A fitted model's guesses for materials that may not exist (not first-principles results):

sillenite-type Bi12GeO20, H interstitial defect (H_i), at the allowed chemical potentials that minimize its formation energy
functional: ML-r2SCAN with HSE06 band edges
remark: further charges may be stable
defect formation energy E^f for a mid-gap Fermi level: 0.3 eV

GdBiO2I2 (space group P4mm, #99), substitutional Al impurity at the Gd site (Al_Gd), at the allowed chemical potentials that minimize its formation energy
functional: ML-r2SCAN with HSE06 band edges
remark: further charges may be stable
defect formation energy E^f for a mid-gap Fermi level: 1.9 eV

Th3Zr3C2O8 (space group C2/c, #15), H interstitial defect (H_i)
functional: an ML model of the study of a defect (r2SCAN, against HSE06's band edges)
remark: further charges may be stable
defect formation energy at mid-gap under the most favorable growth conditions: 0.4 eV

AgCuZnSiTe4 (space group Pc, #7), H interstitial defect (H_i)
functional: an ML model of the study of a defect (r2SCAN, against HSE06's band edges)
remark: further charges may be stable
defect formation energy at mid-gap under the most favorable growth conditions: 1.5 eV

YTeF (space group Cmcm, #63), substitutional O impurity at the F site (O_F), at the allowed chemical potentials that minimize its formation energy
functional: ML-r2SCAN with HSE06 band edges
remark: further charges may be stable
defect formation energy E^f for a mid-gap Fermi level: 0.0 eV

CaSnTe2 (space group P4/nmm), interstitial Al
functional: an ML model of the study of a defect (r2SCAN, against HSE06's band edges)
remark: further charges may be stable
defect formation energy at mid-gap under the most favorable growth conditions: 2.1 eV

LaInGeS4 (space group P21, #4), H interstitial defect (H_i), at the allowed chemical potentials that minimize its formation energy
functional: ML-r2SCAN+rVV10 with HSE06 band edges
remark: further charges may be stable
defect formation energy E^f for a mid-gap Fermi level: 1.3 eV

Rb2ScF5 (space group C2/m), O on F's site, in the growth that favours it most
functional: ML-r2SCAN with HSE06 band edges
remark: further charges may be stable
defect formation energy E^f for a mid-gap Fermi level: 1.3 eV